Estimates from a network trained on simulations (not calculations):

Task: estimate the ML-r2SCAN+U result for a (110)-oriented surface of MgTiTeO₆ (P4₂nm, No. 102).
Answer: VBM depth below vacuum 7.89 eV

Q: What does ML-r²SCAN give for a (10-10)-oriented surface of KScO₂ (P6₃/mmc, No. 194)?
A: The VBM depth below vacuum is 3.74 eV.

Q: What does ML-r²SCAN give for a (010)-oriented surface of Ca₂HfTiO₆ (Pc, No. 7)?
A: The VBM depth below vacuum is 6.48 eV.

Task: estimate the ML-r²SCAN result for a (010)-oriented surface of Cu₂MgSnS₄ (Pmn2₁, No. 31).
Answer: VBM depth below vacuum 5.26 eV